Approximate values: calculated results with some random noise added.

We consider interfacial N-site S in the In0.25Ga0.75N/GaN(0001) heterostructure (areal density 2.85 × 10¹⁴ cm⁻²), for which the approximate DFT-HSE06 interfacial segregation energy relative to bulk In0.25Ga0.75N is -0.14 eV.
We consider Sn replacing Al, Ga or In at the interface of In0.5Al0.5P grown on (001) In0.5Ga0.5P (areal density 1.55 × 10¹⁴ cm⁻²), for which the approximate DFT-r2SCAN interfacial segregation energy relative to bulk In0.5Ga0.5P is 0.02 eV.
We consider Fe_Al or Fe_Ga at the AlN/GaN(0001) interface (areal density 2.85 × 10¹⁴ cm⁻²), for which the approximate DFT-r2SCAN interfacial segregation energy relative to bulk AlN is about 0.1 eV.
The approximate DFT-r2SCAN result for the impurity energy at the interface relative to the Ge interior of Si0.5Ge0.5 on Ge(001) with a substitutional As impurity (Ge or Si site) at the interface (areal density 1.55 × 10¹⁴ cm⁻²) (remark: the alloy is an ordered stand-in) is about -0.11 eV.
As for Sb substituting for Ge or Si at the interface of Ge grown on Si0.25Ge0.75(001) (areal density 1.59 × 10¹⁴ cm⁻²) (remark: the alloy is an ordered stand-in), the interfacial segregation energy relative to bulk Si0.25Ge0.75 with approximate DFT-HSE06 comes out at 0.0 eV.
The interfacial segregation energy relative to bulk Si0.5Ge0.5 for an interstitial copper impurity at the film-substrate interface of Si0.5Ge0.5 on Si(111) (areal density 0.65 × 10¹⁴ cm⁻²) (remark: another sort of site lies lower; the alloy is an ordered stand-in), according to approximate DFT-r2SCAN, is about -0.17 eV.
The predicted impurity energy at the interface relative to the Ge interior for interstitial Na at the Ge/Si0.25Ge0.75(001) interface (areal density 1.59 × 10¹⁴ cm⁻²) (remark: the alloy is an ordered stand-in), using approximate DFT-r2SCAN, is about -0.05 eV.
For reference, the approximate DFT-r2SCAN impurity energy at the interface relative to the Si interior for Ge on (001) Si with In substitution for either Ge or Si at the interface (areal density 0.84 × 10¹⁴ cm⁻²) is -0.4 eV.
The approximate DFT-r2SCAN number for the impurity energy at the interface relative to the Si interior of Ge on (001) Si with Pb substitution for either Ge or Si at the interface (areal density 1.69 × 10¹⁴ cm⁻²) is -0.1 eV.
The impurity energy at the interface relative to the Si interior for lead occupying germanium or silicon sites at the interface of silicon grown on (001)-oriented Si0.75Ge0.25 (areal density 1.66 × 10¹⁴ cm⁻²) (remark: the alloy is an ordered stand-in), according to approximate DFT-r2SCAN, is -0.01 eV.
This section concerns Mg replacing Al, Ga or In at the interface of In0.5Al0.5P grown on (001) In0.5Ga0.5P (areal density 1.55 × 10¹⁴ cm⁻²), whose interfacial segregation energy relative to bulk In0.5Ga0.5P in approximate DFT-HSE06 is 0.09 eV.
The approximate DFT-r2SCAN data give the interfacial segregation energy relative to bulk AlAs for Cd_Al or Cd_Ga at the AlAs/GaAs(001) interface (areal density 0.78 × 10¹⁴ cm⁻²) as about -0.05 eV.
The interfacial segregation energy relative to bulk In0.5Ga0.5P that approximate DFT-HSE06 assigns to Mn in place of Ga or In at the interface of In0.5Ga0.5P on GaAs(001) (1.56×10¹⁴ per cm²) is about -0.1 eV.
With exchange and correlation described by approximate DFT-HSE06, the impurity energy at the interface relative to the Si interior for O as an interstitial at the interface of Si0.5Ge0.5 on Si(110) (1.19×10¹⁴ per cm²) (remark: the alloy is an ordered stand-in) is -0.18 eV.
Question: For Ge on (111) Si with B substitution for either Ge or Si at the interface (areal density 1.95 × 10¹⁴ cm⁻²), what is the impurity energy at the interface relative to the Si interior in approximate DFT-HSE06? Answer: about -0.6 eV.
